Formula; Space group; Theory; Resistivity times mean free path along best axis [×10⁻¹⁶ Ω m²]
As18 Sb1 Sc15 Sr4; C2/c; ML-r2SCAN+rVV10; 49
SrNiCuSi; R3m; ML-r²SCAN; 10
Co7 Ga8 Ir1 La3 Y3; P3̄m1; ML-r²SCAN; 25
Ca9LaY3Pd6; P63/mmc; ML-r²SCAN; 29
Ca3 Pt1 Zn2; Pnma; ML-r2SCAN+rVV10; 18
Mg2PdZnAu4; P4/mmm; ML-r²SCAN; 9
B2 Mn2 U1; P3̄m1; ML-r²SCAN; 15
Ga5 In2 Pd4 Pt4 Sc5; P4/mmm; ML-r²SCAN; 12
Cr5 Ge9 Rb1 S23; C2/m; ML-r2SCAN+rVV10; 58
CeCu4Sn8; I4/mmm; ML-r²SCAN; 15
Ge3 La3 Pt1; Imm2; ML-r²SCAN; 23
Al1 Mg4 Ni2 P2 Pb1; P3m1; ML-r²SCAN; 16
B2 Cr1 Mo1; Pnma; ML-r²SCAN; 16
SrBiPd2; P4/mmm; ML-r²SCAN; 14
Cs1 Pa1 Pd1 Te3; P2₁/m; ML-r2SCAN+rVV10; 64
Au3 Ba14 Ca1 Mg6 Sr4; Cmc2₁; ML-r²SCAN; 43